Learned estimates of DFT results for materials that may not exist.

According to ML-r²SCAN, Ba2CuS5Ta [No. 36] has a G of 24.2 GPa. According to ML-r2SCAN with HSE06's shift, amorphous Si56Al44 oxynitride with 16% N (remark: a learned potential made the glass; this method failed a lab check) has a predicted Eg (Tauc) of 5.82 eV.